# Output of a DFT surrogate for possibly hypothetical materials (not simulated directly)

When CsPbBr₃ (100) (Pm3̄m)/CuI (100) (F4̄3m) is calculated with ML-r2SCAN+rVV10 with HSE06 band edges, the hole barrier from CsPbBr₃ into CuI is -0.24 eV.
When the (101̄7) facet of AlSi₆As [R3m] is calculated with ML-RPBE, the energy of carbon adsorption with the revised Perdew–Burke–Ernzerhof (RPBE) functional is 2.77 eV.
We ran ML-r2SCAN on Ag with Sn in solid solution (400 K) and found that its grain boundary segregation free energy is -0.17 eV.
When Ag₄CuF₆ [P4/mnc] is calculated with ML-HSE06, the estimated band gap Eg is 2.46 eV.
When ScCrV₂O₆ [P1] is calculated with ML-r2SCAN+U and HSE06, the ε(0) is 14.7.
We ran ML-r2SCAN on KTlTc₂O₈ [P2₁] and found that its ε(0) is 7.9.
We ran ML-r2SCAN on Ca₂Pd₃O₈ [C2/m] (temp. 300 K) and found that its isotopically pure κph is 18.1 W m-1 K-1.
We ran ML-r2SCAN on a neutral Te-site vacancy (V_{Te}) in La₆GeTe₅ [C2/m] (tellurium chemical potential at its upper limit) and found that its defect formation enthalpy ΔHf is 4.47 eV.
When a-Sn₀.₅₂Al₀.₂₆W₀.₂₂O₂.₀₉ is calculated with ML-r2SCAN+rVV10 (remark: a learned potential made the glass), the formation energy E_f is -2.17 eV per atom.
We ran ML-r2SCAN on Sr2MgAl3Ge4 [P-4m2] and found that its formation energy from the elements is -0.37 eV per atom.
When the (210) surface of Sc2Fe5GaB2 [P4/mbm] is calculated with ML-r2SCAN, the vacuum work function is 3.92 eV.
When a-Si₀.₁₃As₀.₀₉Se₀.₇₈ is calculated with an ML model of a learned potential, the mass per unit volume is 3.72 g/cm3.
We ran ML-r2SCAN+rVV10 on a-ScAlMgLuOxNy (Sc:Al:Mg:Lu = 61:17:14:8, O:N = 87:13) (remark: a learned potential made the glass) and found that its formation energy E_f is -3.29 eV per atom.
We ran ML-r2SCAN on CaLa₆Zr₅ [C2/m] and found that its formation energy from the elements is 0.14 eV per atom.
When In0.75Ga0.25As/Hg0.25Mg0.75S on GaAs(001) is calculated with ML-HSE06 + spin-orbit coupling (remark: this method failed a lab check), the electron barrier from In₀.₇₅Ga₀.₂₅As into Hg₀.₂₅Mg₀.₇₅S is 0.42 eV.
When the As self-interstitial (Asᵢ) in arsenic [Fd3̄m] (growth conditions most conducive to defect formation) is calculated with ML-r2SCAN with HSE06 band edges (remark: further charges may be stable), the E_form (EF at midgap) is 2.37 eV.